Predictions of a model fitted to DFT for known or invented materials (not calculations)

Calculations on Im-3m Na(110) on P4/nmm SnO(001), fit 2 with ML-r²SCAN+rVV10 with HSE06 band edges (remark: this method failed a lab check) yield an electron barrier of -0.4 eV.

Calculations on I41/amd WB(001) on Fm-3m BaTe(100) with ML-r²SCAN+rVV10 with HSE06 band edges (remark: this method failed a lab check) yield an electron barrier of 0.6 eV.

With ML-r²SCAN+rVV10 with HSE06 band edges, we obtain for Cmcm TaB(111) on P63/mmc BN(0001) (remark: this method failed a lab check) an electron barrier of 2.6 eV.

With ML-r²SCAN+rVV10 with HSE06 band edges, we obtain for a film of bcc Cr (100) on cubic Y2Ti2O7 (100) (remark: this method failed a lab check) an electron barrier of 0.7 eV.

With ML-r²SCAN+rVV10 with HSE06 band edges, we obtain for a film of tetragonal W5Si3 (100) on rhombohedral BaTiO3 (11-20) (remark: this method failed a lab check) an electron barrier of 0.2 eV.

Calculations on a film of cubic ScPt (110) on monoclinic ScNbO4 (010) with ML-r²SCAN+rVV10 with HSE06 band edges (remark: this method failed a lab check) yield an electron barrier of 0.8 eV.

With ML-r²SCAN+rVV10 with HSE06 band edges, we obtain for Fm-3m TbAs(100) on R-3m Sb2Te3(0001) (remark: this method failed a lab check; 4f levels left out) an electron barrier of -0.3 eV.

Calculations on Pm-3m LaB6(111) on Cmcm MgTi2O5(001) with ML-r²SCAN+rVV10 with HSE06 band edges (remark: this method failed a lab check) yield an electron barrier of 0.6 eV.

With ML-r²SCAN+rVV10 with HSE06 band edges, we obtain for a film of bcc W (110) on trigonal La2O2S (01-11) (remark: this method failed a lab check) an electron barrier of 1.0 eV.

With ML-r²SCAN+rVV10 with HSE06 band edges, we obtain for a film of α-Ti2Se (010) on cubic HfO2 (111) (remark: this method failed a lab check) an electron barrier of 1.1 eV.

With ML-r²SCAN+rVV10 with HSE06 band edges, we obtain for a film of fcc Co (110) on tetragonal CuGaSe2 (103) (remark: this method failed a lab check) an electron barrier of 0.7 eV.

With ML-r²SCAN+rVV10 with HSE06 band edges, we obtain for Pm-3m LuPd(100) on I4/mmm Bi2O2Se(112) (remark: this method failed a lab check) an electron barrier of -0.6 eV.

Calculations on a film of α-Ti3SiC2 (10-12) on rhombohedral GeTe (11-20) with ML-r²SCAN+rVV10 with HSE06 band edges (remark: this method failed a lab check) yield an electron barrier of 0.5 eV.

Calculations on a film of 413 MAX phase AlTi4N3 (0001) on rhombohedral BaSnF6 (11-20) with ML-r²SCAN+rVV10 with HSE06 band edges (remark: this method failed a lab check) yield an electron barrier of 0.6 eV.

With ML-r²SCAN+rVV10 with HSE06 band edges, we obtain for a film of cubic ZrN (100) on fluorite CaF2 (111) (remark: this method failed a lab check) an electron barrier of 1.5 eV.

Calculations on a film of tetragonal ZrSiSe (001) on rhombohedral AgScO2 (01-12) with ML-r²SCAN+rVV10 with HSE06 band edges (remark: this method failed a lab check) yield an electron barrier of 2.0 eV.

With ML-r²SCAN+rVV10 with HSE06 band edges, we obtain for Pm-3m TbZn(110) on I41/amd TiO2(101) (remark: this method failed a lab check; 4f levels left out) an electron barrier of 0.1 eV.

With ML-r²SCAN+rVV10 with HSE06 band edges, we obtain for P4/mmm TiAl(110) on F-43m ScNiBi(100) (remark: this method failed a lab check) an electron barrier of 0.2 eV.

Calculations on a film of cubic FeNi3 (111) on columbite MgNb2O6 (010) with ML-r²SCAN+rVV10 with HSE06 band edges (remark: this method failed a lab check) yield an electron barrier of 1.3 eV.

With ML-r²SCAN+rVV10 with HSE06 band edges, we obtain for a film of hexagonal Zr (0001) on rhombohedral CaCN2 (01-12) (remark: this method failed a lab check) an electron barrier of 1.5 eV.

With ML-r²SCAN+rVV10 with HSE06 band edges, we obtain for a film of hexagonal Ti (0001) on cubic GaSb (111)B, coincidence cell 2 (remark: this method failed a lab check) an electron barrier of 0.6 eV.

Calculations on Fm-3m TaN(100) on I4/mmm Nd2O2Te(103), fit 4 with ML-r²SCAN+rVV10 with HSE06 band edges (remark: this method failed a lab check; 4f levels left out) yield an electron barrier of 0.5 eV.

Calculations on P63/mmc C(0001) on P4/nmm PrOBr(001) with ML-r²SCAN+rVV10 with HSE06 band edges (remark: this method failed a lab check; 4f levels left out) yield an electron barrier of 2.0 eV.

Calculations on a film of tetragonal Ta2B (101) on scheelite-type SrZnF4 (101) with ML-r²SCAN+rVV10 with HSE06 band edges (remark: this method failed a lab check) yield an electron barrier of 1.4 eV.